At the ML-r2SCAN+rVV10 level, a (102)-oriented surface of strontium lanthanum zinc sulfide (SrLa2ZnS5) (I4/mcm, tetragonal) shows a surface energy γ of 0.80 J m-2.